Estimated by a model fitted to DFT

Formula	Space group	System	Method	Migration barrier [eV]
CoSi2	Fm-3m	Au migration by the vacancy mechanism, fluorite-type, on Si's site, paired with a vacancy of Si	ML-estimated DFT (r2SCAN)	1.85
wurtzite zinc(II) oxide	P6$_{3}$mc	diffusion of interstitial Mo, doubly positive	ML-estimated hybrid DFT (HSE06)	1.06
hexagonal lanthanum(III) oxide	P$\bar{3}$m1	diffusion of interstitial Ta, doubly positive	surrogate DFT (r2SCAN)	1.67
Si2N2O	Cmc21	Re migration by the interstitial mechanism, orthorhombic, charge +2	ML-hybrid DFT (HSE06)	0.94
zircon-type hafnium orthosilicate	I4$_{1}$/amd	diffusion of interstitial vanadium, net charge +5	estimated DFT (r2SCAN)	1.12
zinc-blende ZnTe	F$\bar{4}$3m	V$_{\mathrm{Zn}}$-mediated As$_{\mathrm{Zn}}$ diffusion, singly positive	ML-predicted hybrid DFT (HSE06)	1.98
bixbyite indium sesquioxide	Ia$\bar{3}$	diffusion of interstitial Ti, doubly positive	ML-estimated DFT (r2SCAN)	1.67
Ga2O3	C2/m	Ni migration by the interstitial mechanism, β-phase, charge 0	ML-DFT (r2SCAN)	0.36
GaP	F-43m	Zr migration by the interstitial mechanism, zinc-blende, charge +1	surrogate hybrid DFT (HSE06)	1.99
rhombohedral lanthanum aluminum oxide	R$\bar{3}$c	diffusion of interstitial Br, singly positive	ML-hybrid DFT (HSE06)	1.65
diamond-cubic carbon	Fd$\bar{3}$m	diffusion of interstitial W, doubly positive	estimated DFT (r2SCAN)	3.42
AlAs	F-43m	W migration by the interstitial mechanism, zinc-blende, charge 0	ML-estimated hybrid DFT (HSE06)	1.63
SiO2	P3221	H migration by the interstitial mechanism, α-quartz, charge +1	ML-predicted hybrid DFT (HSE06)	0.44
zinc-blende ZnS	F$\bar{4}$3m	diffusion of interstitial Re, singly positive	estimated DFT (r2SCAN)	1.2
zinc-blende cadmium(II) telluride	F$\bar{4}$3m	V$_{\mathrm{Te}}$-mediated S$_{\mathrm{Te}}$ diffusion, doubly positive	ML-estimated DFT (r2SCAN)	1.12
bixbyite scandium(III) oxide	Ia$\bar{3}$	diffusion of interstitial As, net charge +5	ML-estimated DFT (r2SCAN)	2.19
bcc niobium metal	Im$\bar{3}$m	V$_{\mathrm{Nb}}$-mediated B$_{\mathrm{Nb}}$ diffusion	estimated DFT (r2SCAN)	1.14
rutile titania	P4$_{2}$/mnm	diffusion of interstitial Fe, doubly positive	surrogate DFT (r2SCAN)	1.45
orthorhombic yttrium trifluoride	Pnma	diffusion of interstitial Fe, singly positive	ML-hybrid DFT (HSE06)	1.19
α-quartz germanium oxide	P3$_{1}$21	V$_{\mathrm{O}}$-mediated C$_{\mathrm{O}}$ diffusion, net charge 0	surrogate DFT (r2SCAN)	3.06
SiC	P63mc	Ta migration by the vacancy mechanism, 4H, on Si's site, paired with a vacancy of Si, charge +1	surrogate hybrid DFT (HSE06)	6.31
SnO	P4/nmm	W migration by the interstitial mechanism, tetragonal, charge +2	ML-predicted hybrid DFT (HSE06)	1.28
fluorite-type nickel disilicide	Fm$\bar{3}$m	V$_{\mathrm{Si}}$-mediated Lu$_{\mathrm{Si}}$ diffusion	estimated DFT (r2SCAN)	2
ordered zinc-blende In$_{0.5}$Ga$_{0.5}$As	P$\bar{4}$m2	diffusion of interstitial Hf, net charge 0	surrogate hybrid DFT (HSE06)	1.14
wurtzite aluminium nitride	P6$_{3}$mc	diffusion of interstitial Mn, singly positive	ML-predicted DFT (r2SCAN)	2.61
zircon-type ZrSiO$_{4}$	I4$_{1}$/amd	diffusion of interstitial As, singly negative	estimated DFT (r2SCAN)	0.65
polar orthorhombic hafnium dioxide	Pca2$_{1}$	diffusion of interstitial Fe, triply positive	ML-estimated hybrid DFT (HSE06)	2.97
ZrO2	P21/c	Ge migration by the interstitial mechanism, monoclinic, charge -2	ML-DFT (r2SCAN)	1.92
fcc aluminium	Fm$\bar{3}$m	diffusion of interstitial O	ML-DFT (r2SCAN)	0.94
GaSb	F-43m	Mo migration by the vacancy mechanism, zinc-blende, on Ga's site, paired with a vacancy of Ga, charge 0	ML-predicted DFT (r2SCAN)	1.72
ZnSe	F-43m	Sn migration by the vacancy mechanism, zinc-blende, on Zn's site, paired with a vacancy of Zn, charge 0	ML-predicted hybrid DFT (HSE06)	1.68
wurtzite gallium(III) nitride	P6$_{3}$mc	diffusion of interstitial Mn, net charge 0	estimated hybrid DFT (HSE06)	0.92